Crystal; Space group; Functional; Remark; Result
Si0.69Ca0.31O1.01N0.45 glass; -; ML-r2SCAN+rVV10; a learned potential made the glass; tensile modulus 101 GPa
orthorhombic BiRh3O6; Immm; ML-r2SCAN, quasi-harmonic to first order; -; mean linear thermal expansion coefficient at 300 K from r2SCAN 7 ×10⁻⁶ K⁻¹
Fe57B23P20 glass; -; ML-DFT (r2SCAN); "a learned potential made the glass; the modulus is about 15% above a fully relaxed glass's"; tensile modulus 178 GPa
C40Y37Co23 glass (3.429 g/cc); -; ML-r2SCAN+rVV10; a learned potential made the glass; tensile modulus 247 GPa